Machine-learning estimates, not calculations

{"formula": "BaSnF6(11-20) (R-3)/PrCuS2(001) (P2_1/c) interface", "xc": "surrogate r2SCAN+rVV10", "interface separation energy [J/m²]": 0.59}
{"formula": "TiGe2(111) (Fddd)/Pd(111) (Fm-3m) interface", "xc": "surrogate r2SCAN+rVV10", "interface separation energy [J/m²]": 3.34}
{"formula": "RbSmSe2(0001) (R-3m)/BaMg2Bi2(0001) (P-3m1) interface", "xc": "surrogate r2SCAN+rVV10", "interface separation energy [J/m²]": 0.26}
{"formula": "NbC(100) (Fm-3m)/SrMg(111) (Pm-3m) interface", "xc": "surrogate r2SCAN+rVV10", "interface separation energy [J/m²]": 1.6}